Surrogate-model predictions

Task: estimate the surrogate r2SCAN+rVV10 result for orthorhombic Ti₉Se₂(100)/cubic TmAu(110).
Answer: work of separation 2.83 J/m2